Surrogate-model predictions

Compound, Theory, Remark, Result
bismuth dioxide (111) with a trivanadium silicide (110) overlayer, estimated r2SCAN+rVV10, this method failed a lab check: work of separation, work of separation per unit area 6.9 J m⁻²
yttrium scandate (001) with a TbMg (100) overlayer, estimated r2SCAN+rVV10, this method failed a lab check: work of separation, work of separation per unit area 1.9 J m⁻²
P3121 Te(10-10) on I-42d AgAlTe2(101), estimated r2SCAN+rVV10, -, work of separation per unit area 0.3 J m⁻²
YNiBi (110) with a PdCu3 (111) overlayer, estimated r2SCAN+rVV10, this method failed a lab check: work of separation, work of separation per unit area 2.4 J m⁻²
yttrium dodecaboride (110) with a LaRu2 (110) overlayer, estimated r2SCAN+rVV10, -, work of separation per unit area 4.7 J m⁻²
SRO (010) with a LaPt2 (100) overlayer, estimated r2SCAN+rVV10, -, work of separation per unit area 4.7 J m⁻²
KPrO2 (10-14) with a cubic lead titanate (110) overlayer, estimated r2SCAN+rVV10, -, work of separation per unit area 0.9 J m⁻²
YNi2 (100) with a gold (111) overlayer, estimated r2SCAN+rVV10, -, work of separation per unit area 3.1 J m⁻²
monoclinic bismuth vanadate (010) with an iron platinum (100) overlayer, estimated r2SCAN+rVV10, this method failed a lab check: work of separation, work of separation per unit area 1.7 J m⁻²
sodium (110)/tungsten trioxide (010), estimated r2SCAN+rVV10, this method failed a lab check: a work of adhesion's change between two substrates, interface separation energy 1.7 J m⁻²
Pna21 CdP2(010) on P-421m AgYTe2(001), estimated r2SCAN+rVV10, -, work of separation per unit area 0.6 J m⁻²
NdHg (110) with a cobalt aluminide (111) overlayer, estimated r2SCAN+rVV10, -, work of separation per unit area 3.2 J m⁻²
P-4m2 Ga2AsP(112) [zincblende (110)] on Fddd Ag2SO4(011), estimated r2SCAN+rVV10, -, work of separation per unit area 1.3 J m⁻²
TaRu (101) with a titanium nitride (100) overlayer, estimated r2SCAN+rVV10, -, work of separation per unit area 3.4 J m⁻²
tetragonal hafnium oxide (100) with a barium stannate (110) overlayer, estimated r2SCAN+rVV10, -, work of separation per unit area 2 J m⁻²
platinum (111) with a V2GaC (0001) overlayer, estimated r2SCAN+rVV10, -, work of separation per unit area 7.2 J m⁻²